# Learned estimates of DFT results for known or invented materials (not calculations)

SnV2O7 (tin vanadium oxide) in Pa-3, cubic by ML-r2SCAN => high-frequency dielectric constant 3.48
BaBeB4O8 in P21 by ML-r2SCAN => high-frequency dielectric constant 2.96
Ba2CuAsS4 in I-4, tetragonal by ML-r2SCAN => high-frequency dielectric constant ε∞ (r2SCAN) 6.84
LiHCl2 in Cm, monoclinic by ML-r2SCAN => high-frequency dielectric constant 2.48
V2Mo2O11 in P-6 by ML-HSE06 => high-frequency dielectric constant 4.75
YLi3Te3 in R-3 by ML-HSE06 => high-frequency dielectric constant 5.76
Gd2CeO5 (gadolinium cerium oxide) in Cmcm, orthorhombic by ML-r2SCAN and HSE06 => high-frequency dielectric constant 3.91
K4SrSi3O9 in P-1, triclinic by ML-r2SCAN => high-frequency dielectric constant ε∞ (r2SCAN) 2.50
Sr2Y(BO3)2Cl in P21/m by ML-r2SCAN => high-frequency dielectric constant ε∞ (r2SCAN) 2.95
Li2HgGeTe2S2 in P1, triclinic by ML-r2SCAN => high-frequency dielectric constant ε∞ (r2SCAN) 6.69
LaInO3 (lanthanum indium oxide) in P6_3cm, hexagonal by ML-r2SCAN => high-frequency dielectric constant ε∞ (r2SCAN) 4.18
InGeAsO6 in P321, trigonal by ML-r2SCAN => high-frequency dielectric constant ε∞ (r2SCAN) 4.00
CeOTe in I4_1/a, tetragonal by ML-HSE06 => high-frequency dielectric constant 15.1
Ba3La6Sc2Se15 (barium lanthanum scandium selenide) in P-3, trigonal by ML-r2SCAN => high-frequency dielectric constant ε∞ (r2SCAN) 6.95
K2WO(O2)F4 in P21 by ML-HSE06 => high-frequency dielectric constant 2.23
Cu2ZnCr4S8 (copper zinc chromium sulfide) in R-3m, rhombohedral by ML-HSE06 => high-frequency dielectric constant 8.8